Estimates, from a fitted model

Columns: ML-estimated band gap [eV]; ML-estimated average atomic volume [Å³]; ML-estimated θ_D [K]; ML-estimated thermal conductivity k [W/mK]
Yb<sub>2</sub>ZnSe<sub>4</sub> | 1.8, 25.8, 204, 1.7
Sc(InS<sub>2</sub>)<sub>3</sub> | 1.6, 22.0, 279, 1.5
Aea2 Se<sub>0.7</sub>Te<sub>0.3</sub>O<sub>2</sub> | 3.7, 15.00, 226, 1.4
RbCoSe<sub>3</sub> | 1.0, 26.3, 165, 1.1
Bi<sub>0.5</sub>Sb<sub>1.5</sub>Te<sub>2</sub>O | 0.48, 26.7, 173, 0.74
K<sub>3</sub>NaGeS<sub>4</sub> | 3.2, 27.2, 229, 0.9
KYbZnS<sub>3</sub> | 2.5, 23.6, 237, 1.8
AlI<sub>0.95</sub>O<sub>0.05</sub>Cl<sub>6</sub> | 2.7, 29.2, 152, 0.9
I4/mmm CaAlInO4 | 4.7, 11.74, 539, 4.3
Cmc21 BaSrZnSb2 | 0.63, 33.2, 204, 0.9
Dy(CuS)<sub>3</sub> | 1.7, 17.67, 287, 1.1
NaYbTe<sub>2</sub> | 1.5, 30.5, 167, 1.3
Sr2Ge3Sb2O2 | 1.0, 22.9, 224, 1.7
CdGaPO | 1.9, 18.10, 328, 7.8
Ba<sub>2</sub>LiInS<sub>4</sub> | 3.2, 25.7, 255, 1.4
Nd<sub>2</sub>Bi<sub>2</sub>O<sub>7</sub> | 2.0, 14.94, 356, 1.5